ML-GW (G0W0@r2SCAN) predicts that Sc2Cr2O7 (C2/m) has a predicted band-gap energy of 2.53 eV.
ML-r2SCAN+rVV10 predicts that GdNb2O6 (C2/m) has an E_f of -3.17 eV/atom.